Neural-network predictions for materials that may not exist.

ML-r2SCAN+rVV10 with HSE06 band edges predicts that a vacant arsenic site in MgBeGe2As4 (#82) (under the most favorable growth conditions for the defect) (remark: further charges may be stable) has a formation energy E_f of the defect with charge -1 for a Fermi level at the top of the valence band of 2.50 eV. ML-r2SCAN predicts that Ni3Se(Se2)3 (#193) has an abs(P(EF)) of 0.9 %. ML-r2SCAN + SOC predicts that Ag2Zn2As2S11 (#62) has an Eg (r2SCAN+SOC) of 1.69 eV. ML-r2SCAN predicts that PdIr2Ga4 (#139) has a maximum Drude plasma frequency of 5.87 eV.